Estimates, from a fitted model

For each compound: ML-estimated C33 [GPa]; ML-estimated highest phonon frequency [cm⁻¹]; ML-estimated shear modulus [GPa]
Al₀.₉₅In₀.₀₅N is 365 779 120
GeC is 405 772 160
CaEu₄P₂ClBr₃ is 52 247 20
K₃LiCr₂O₈ is 56 965 14
KGaS2 (I-42d) is 34.4 386 14
AuI3 is 34.6 183 6.9
Al0.82Y0.18N is 288 835 90
TiB₀.₇₄₈₆P₁.₂₂₁₄ is 307 616 120